* RuZn3 on InAlAs2(110): ML-r²SCAN with HSE06 band edges (remark: this method failed a lab check) electron Schottky barrier 0.51 eV
* Nb3Ir on GaN(0001): ML-r²SCAN with HSE06 band edges (remark: this method failed a lab check) electron Schottky barrier 0.65 eV
* TiPt₈/ZnO (101̄0) interface: ML-r²SCAN with HSE06 band edges (remark: this method failed a lab check) electron Schottky barrier -0.03 eV
* Zr₂Ga/diamond (100) interface: ML-r²SCAN with HSE06 band edges (remark: this method failed a lab check) electron Schottky barrier 3.94 eV
* LaSe/AlGaAs₂ (001) interface: ML-r²SCAN with HSE06 band edges (remark: this method failed a lab check) electron Schottky barrier 1.08 eV
* Zr₂Ni/AlGaAs₂ (001) interface: ML-r²SCAN with HSE06 band edges (remark: this method failed a lab check) electron Schottky barrier 0.78 eV
* ZrAg on ZnO(10-10): ML-r²SCAN with HSE06 band edges (remark: this method failed a lab check) electron Schottky barrier -0.31 eV
* Y₅Si₃/InP (110) interface: ML-r²SCAN with HSE06 band edges (remark: this method failed a lab check) electron Schottky barrier 0.19 eV
* Mg₅Ga₂/GaN (0001̄) interface: ML-r²SCAN with HSE06 band edges (remark: this method failed a lab check) electron Schottky barrier 0.50 eV
* NbO/ZnTe (110) interface: ML-r²SCAN with HSE06 band edges (remark: this method failed a lab check) electron Schottky barrier 1.25 eV
* YRh5 on Si(001), with segregated Zr: ML-r²SCAN with HSE06 band edges (remark: this method failed a lab check) electron Schottky barrier 0.50 eV
* ScIn₃/InAlAs₂ (001) interface: ML-r²SCAN with HSE06 band edges (remark: this method failed a lab check) electron Schottky barrier 0.21 eV
* YCu5 on AlP(110): ML-r²SCAN with HSE06 band edges (remark: this method failed a lab check) electron Schottky barrier 0.55 eV
* Nb₂Se₃/4H-SiC (0001) interface: ML-r²SCAN with HSE06 band edges (remark: this method failed a lab check) electron Schottky barrier 0.61 eV
* PdSn on N-terminated diamond(001): ML-r²SCAN with HSE06 band edges (remark: this method failed a lab check) electron Schottky barrier 3.28 eV
* Mg₂Er/N-terminated diamond (111) interface: ML-r²SCAN with HSE06 band edges (remark: this method failed a lab check; 4f levels left out) electron Schottky barrier 1.62 eV
* ZrRu/AlGaN₂ (101̄0) interface: ML-r²SCAN with HSE06 band edges (remark: this method failed a lab check) electron Schottky barrier 1.44 eV
* Ti₂Cu₃/ZnS (001) interface: ML-r²SCAN with HSE06 band edges (remark: this method failed a lab check) electron Schottky barrier 1.07 eV
* LaNi₅/ZnO (0001̄) interface: ML-r²SCAN with HSE06 band edges (remark: this method failed a lab check) electron Schottky barrier -0.02 eV
* IrSn₂/InAlP₂ (001) interface: ML-r²SCAN with HSE06 band edges (remark: this method failed a lab check) electron Schottky barrier 1.23 eV
* BeAu/Ge (111) interface: ML-r²SCAN with HSE06 band edges (remark: this method failed a lab check) electron Schottky barrier 0.71 eV
* RuGa on α-Ga2O3(0001): ML-r²SCAN with HSE06 band edges (remark: this method failed a lab check) electron Schottky barrier 1.14 eV
* TiSb/Ge (100) interface: ML-r²SCAN with HSE06 band edges (remark: this method failed a lab check) electron Schottky barrier 0.47 eV
* PtCoO2 on BeTe(001): ML-r²SCAN with HSE06 band edges (remark: this method failed a lab check) electron Schottky barrier 2.32 eV
* PtSb on InGaP2(001): ML-r²SCAN with HSE06 band edges (remark: this method failed a lab check) electron Schottky barrier 0.97 eV
* TaRh₃/AlN (0001̄) interface: ML-r²SCAN with HSE06 band edges (remark: this method failed a lab check) electron Schottky barrier 2.34 eV
* Ta₂B/Si (100) interface: ML-r²SCAN with HSE06 band edges (remark: this method failed a lab check) electron Schottky barrier 0.37 eV
* W/diamond (100) interface: ML-r²SCAN with HSE06 band edges (remark: this method failed a lab check) electron Schottky barrier 4.18 eV
* TiFe/SiGe (110) interface: ML-r²SCAN with HSE06 band edges (remark: this method failed a lab check) electron Schottky barrier 0.53 eV
* LaIr₅/InP (100) interface: ML-r²SCAN with HSE06 band edges (remark: this method failed a lab check) electron Schottky barrier 0.17 eV
* RhSn/InAs (110) interface: ML-r²SCAN with HSE06 band edges (remark: this method failed a lab check) electron Schottky barrier -0.38 eV
* YNi on Cd2SeTe(001): ML-r²SCAN with HSE06 band edges (remark: this method failed a lab check) electron Schottky barrier -0.26 eV